Rough figures, taken from calculations and perturbed at random.

Next is WC-type MoP(0001)/trigonal Ge2Sb2Te5(0001) (remark: this method failed a lab check: work of separation), where approximate r2SCAN+rVV10 puts the work of interfacial separation at 3.3 J m⁻².
With exchange and correlation described by approximate r2SCAN+rVV10, the work of separation (WoS) for a Na(110)/polar orthorhombic hafnia-structured HfO2(100) stack (remark: this method failed a lab check: a work of adhesion's change between two substrates) is about 0.9 J m⁻².
Within the approximate r2SCAN+rVV10 approximation, the work of interfacial separation for P-6m2 WN(10-10) on Fd-3m LuRh2(110) takes the value 3.63 J m⁻².
For a system consisting of tetragonal GeO2(110)/perovskite LaLuO3(001), the approximate r2SCAN+rVV10 work of interfacial separation is 2.40 J m⁻².
For the work of interfacial separation of fcc Co(100)/cubic LaPb3(100), approximate r2SCAN+rVV10 yields about 2.04 J m⁻².
The approximate r2SCAN+rVV10 prediction for the work of interfacial separation of orthorhombic SrSn(001)/cubic La2O3(110) (remark: this method failed a lab check: work of separation) is 0.84 J m⁻².
At the approximate r2SCAN+rVV10 level, the work of interfacial separation for rhombohedral GeSb2Te4(0001)/orthorhombic SrV2O6(100) is about 0.3 J m⁻².
What does approximate r2SCAN+rVV10 give for the work of separation (WoS) of Ag(111) on Li3PO4(110) (lithiophosphate structure) (remark: this method failed a lab check: a work of adhesion's change between two substrates)? 0.88 J m⁻².
The approximate r2SCAN+rVV10 functional places the work of separation (WoS) for a Sb(0001)/Ti-ended PbTiO3(100) stack (remark: this method failed a lab check: a work of adhesion's change between two substrates) at about 0.5 J m⁻².
The approximate r2SCAN+rVV10 value of the work of interfacial separation for cubic LaCd(111)/orthorhombic Si2N2O(100) (remark: this method failed a lab check: work of separation) is about 2.95 J m⁻².
Note that the approximate r2SCAN+rVV10 work of interfacial separation for P-3m1 CaMg2Sb2(0001) on R-3 ScCl3(0001) is 0.20 J m⁻².
For I-4 Zr3Te(110) on P4/nmm SnO(001) (remark: this method failed a lab check: work of separation), the work of interfacial separation at the approximate r2SCAN+rVV10 level of theory is about 2.39 J m⁻².
Density functional theory with approximate r2SCAN+rVV10 puts the work of interfacial separation for monoclinic AlNbO4(110)/cubic CsF(110) at 0.73 J m⁻².
With exchange and correlation described by approximate r2SCAN+rVV10, the work of interfacial separation for rhombohedral KHoS2(0001)/trigonal InSiTe3(0001) is about 0.37 J m⁻².
Entry for cubic BaMoO3(111)/β-TeO3(0001) (remark: this method failed a lab check: work of separation): approximate r2SCAN+rVV10 work of interfacial separation = 5.4 J m⁻².
